Within ML-HSE06+SOC, Zn0.375Mg0.625S0.5625Te0.4375/In0.4375Al0.5625As on InP(001) (remark: this method failed a lab check) is found to have an electron barrier from the first layer into the second layer of -0.43 eV.

Within ML-HSE06+SOC, GaAs0.5Sb0.5/In0.5Al0.5As on InP0.75Sb0.25(001) (remark: this method failed a lab check) is found to have an electron barrier from the first layer into the second layer of 0.14 eV.

Within ML-HSE06+SOC, Al0.6875Ga0.3125As/ZnS0.375Se0.625 on In0.625Ga0.375P(110) (remark: this method failed a lab check) is found to have an electron barrier from the first layer into the second layer of -0.47 eV.

the InGaAs (In fraction 0.5)/In0.6875Al0.1875Ga0.125As0.8125Sb0.1875 heterojunction, coherently strained to (110)-oriented InP was studied in ML-HSE06+SOC (remark: this method failed a lab check), where its electron barrier from the first layer into the second layer equals 0.21 eV.